At the ML-r2SCAN+rVV10 level, C₉H₁₁ClKN₆ in Pmn2₁ shows a m*_DOS (electrons) of 7 m0.
According to ML-r2SCAN+rVV10, HfZrCu6Sn4O14 in Pm-3m has a m*_DOS (electrons) of 0.7 m0.
According to ML-r2SCAN+U, SrFe₁₀O₁₅ in Cmcm has a m*_DOS (electrons) of 7 m0.
According to ML-r2SCAN+rVV10, Li2TlAsBr6 in R-3 has a m*_DOS (electrons) of 2.0 m0.
At the ML-r2SCAN level, K₈HfMo₆O₂₄ in P-1 shows a m*_DOS (electrons) of 12 m0.
According to ML-r2SCAN+rVV10, KHgNpS₃ in Cmcm has a m*_DOS (electrons) of 0.7 m0.
According to ML-r2SCAN+rVV10, C₁₃H₁₄BBrN₄O₄ in P-1 has a m*_DOS (electrons) of 7 m0.
At the ML-r2SCAN level, Cs2Mg(PtO3)2 in R-3m shows a m*_DOS (electrons) of 7 m0.